Estimates for ideal, clean interfaces

Compound, Functional, Remark, Work of separation [J m⁻²]
PrHg(111) [Pm-3m] on top of PtAl(110) [P213], estimated r2SCAN+rVV10, -, 2.91
SrPd2(110) [Fd-3m] on top of ErAs(100) [Fm-3m], estimated r2SCAN+rVV10, -, 1.86
I4/mcm TiSb2(110) on Fm-3m Ni(110), estimated r2SCAN+rVV10, -, 3.06
Ir(001) on a MnP-type PtSi(011) substrate, estimated r2SCAN+rVV10, "this method has passed no lab check, and failed one on pairs that react", 4.39
Im-3m Li(100) on Pm-3m LuPd(110), estimated r2SCAN+rVV10, -, 1.41
Cmcm ZrGe2(010) on P63/mmc Zr(10-11), estimated r2SCAN+rVV10, -, 3.9
Ca3SiO(001) [Pnma] on top of CaTiO3(001) [Pnma], estimated r2SCAN+rVV10, -, 1
I4/mcm Zr2Si(101) on P63/mmc Mg(10-10), estimated r2SCAN+rVV10, -, 1.95
Ga(010) on an orthorhombic perovskite-type LaGaO3(100) substrate, estimated r2SCAN+rVV10, this method failed a lab check: a work of adhesion's change between two substrates, 1.24
TiSi2(001) [Cmcm] on top of CaH2(100) [Pnma], estimated r2SCAN+rVV10, this method failed a lab check: work of separation, 1.51
TiB2(10-12) [P6/mmm] on top of CdS(100) [F-43m], estimated r2SCAN+rVV10, this method failed a lab check: work of separation, 2.33
P63/mmc Zn(0001) on P-3m1 PtTe2(0001), estimated r2SCAN+rVV10, -, 0.62
TiSi2(001) [Fddd] on top of InP(110) [F-43m], estimated r2SCAN+rVV10, this method failed a lab check: work of separation, 1.51
Pd20Te7(01-12) [R-3] on top of Pd3Te2(010) [Cmcm], estimated r2SCAN+rVV10, -, 1.94
PtGe2(010) [Pnnm] on top of AgIn5Se8(001) [P-42m], estimated r2SCAN+rVV10, this method failed a lab check: work of separation, 0.62
PrPt2(100) [Fd-3m] on top of Cu2ZnSnSe4(001) [I-4], estimated r2SCAN+rVV10, this method failed a lab check: work of separation, 2.55
TaSe3(001) [P21/m] on top of AlF3(11-20) [R-3c], estimated r2SCAN+rVV10, this method failed a lab check: work of separation, 0.19
W2B(001) [I4/mcm] on top of HfMo2(100) [Fd-3m], estimated r2SCAN+rVV10, -, 5.6
MoO2(101) [P42/mnm] on top of SnO2(100) [P42/mnm], estimated r2SCAN+rVV10, this method failed a lab check: work of separation, 2.42
Be(10-10) [P63/mmc] on top of TiTc(111) [Pm-3m], estimated r2SCAN+rVV10, -, 4.78
HfSi(210) [Pnma] on top of RuSi(110) [P213], estimated r2SCAN+rVV10, this method failed a lab check: work of separation, 2.98
Ti3AlN(100) [Pm-3m] on top of Te2SO7(010) [Pmn21], estimated r2SCAN+rVV10, this method failed a lab check: work of separation, 0.95
MgB2(10-11) [P6/mmm] on top of ZnTe(110) [F-43m], estimated r2SCAN+rVV10, this method failed a lab check: work of separation, 0.83
Pm-3m FeNi3(111) on Pm-3m LuPd(100), estimated r2SCAN+rVV10, -, 3.92